1. MoMn<sub>19</sub>Te<sub>4</sub> in Pmmm, No. 47: ML-r2SCAN states at Fermi level 0.62 per eV per atom
2. Zr<sub>3</sub>Na<sub>14</sub>K<sub>2</sub>O<sub>14</sub> in Immm, No. 71: ML-r2SCAN electron mass (along c) 0.56 m_e
3. SnV<sub>3</sub>MnTe<sub>2</sub>O<sub>13</sub> in P312, No. 149: ML-r2SCAN+U estimated least direct gap 0.83 eV
4. Ga<sub>7</sub>CrVMn<sub>14</sub>C<sub>8</sub> in F-43m, No. 216: ML-r2SCAN Debye temperature of the mean phonon frequency 571 K